Estimates, from a fitted model

# ML-estimated bulk modulus [GPa]; ML-estimated formation energy [eV per atom]; ML-estimated room-temperature thermal conductivity [W/(m K)]; ML-estimated volume per atom [Å³]; ML-estimated Debye temperature [K]
RbEu(NiAs)4: 48.3 -0.59 12.3 19.3 210
Au2Se: 51 -0.01 2.99 23 84
Fe0.6Ru0.4I3O9: 42.6 -0.58 1.76 14.7 260
cadmium niobium oxide (Cd4Nb2O9): 142 -2.1 2.62 12.8 360
SrC2Se2(OF)6: 16.6 -1.8 0.96 14.8 220
Hf2GeC: 190 -0.9 26.7 15.5 380
Bi0.1In1.9Te3: 24.4 -0.41 0.72 35 160
cesium beryllium iodide (CsBeI3): 11.0 -1.2 0.54 41 100
CrTeS4: 33.7 -0.39 2.04 21 250
F2: 4.01 -0.22 2.33 15.2 160
Tb0.03Zr0.97 intermetallic: 90 -0.07 16.6 24 270
Al4CeFe2Ga6: 106 -0.36 7.2 16.5 370
magnesium nickel oxide (Mg0.5Ni0.5O): 170 -2.2 21.8 9.2 730
lanthanum manganese gallium oxide (LaMn0.18Ga0.82O3): 171 -3.0 3.43 12.1 460
CoAlBO4: 196 -2.6 6.4 8.8 770
strontium samarium scandium oxide (Sr2Sm2Sc4O11) [Pmna]: 150 -3.8 2.40 13.1 520